## VAu2/ZnO (10-10) Schottky junction
ML-r2SCAN with HSE06 band edges results
remark: this method failed a lab check
electron barrier: -0.15 eV